Task: estimate the ML-DFT-r2SCAN result for Ni5Be4Mn4 intermetallic in Fmm2.
Answer: bulk elastic modulus 146 GPa

Task: estimate the ML-DFT-r2SCAN result for manganese germanide (MnGe7) in P4/mmm.
Answer: bulk elastic modulus 68 GPa

Task: estimate the ML-DFT-r2SCAN result for Sc2Si3SnP3 in P-62m.
Answer: bulk elastic modulus 87 GPa

Q: What does ML-DFT-r2SCAN give for MgNb7CoSn6 intermetallic in Fmm2?
A: The bulk elastic modulus is 138 GPa.